Surrogate-model predictions:

Formula & Symmetry & Functional & Refractive index at long wavelengths \\
\hline
monoclinic C$_{14}$H$_{18}$Cl$_2$N$_2$Os & P2$_1$/c & ML-r2SCAN+rVV10 shifted to the HSE06 gap & 1.82 \\
Rb3OsF7 & P4/mbm & ML-r2SCAN shifted to the HSE06 gap & 1.518 \\